Rough figures, taken from calculations and perturbed at random

| compound | space group | case | functional | remark | result |
|---|---|---|---|---|---|
| sapphire (Al$_{2}$O$_{3}$) | - | vacancy–vacancy defect pair (Vac$_{Al}$–Vac$_{O}$) | approximate HSE06 | v_Al can rearrange into a lower defect | E$_{bind}$ for Vac$_{Al}^{-1}$ + Vac$_{O}^{+2}$ → (Vac$_{Al}$-Vac$_{O}$)$^{+1}$ (energy released on pairing) 2.42 eV |
| monoclinic O$_{2}$Zr | P2$_{1}$/c, No. 14 | Ga–Y defect pair (Ga$_{Zr}$–Y$_{Zr}$) | approximate HSE06 | the host may rearrange around Ga_Zr–Y_Zr(0); the host may rearrange around Ga_Zr(+1) | E$_{bind}$ for Ga$_{Zr}^{+1}$ + Y$_{Zr}^{-1}$ → (Ga$_{Zr}$-Y$_{Zr}$)$^{0}$ (energy released on pairing) 1.43 eV |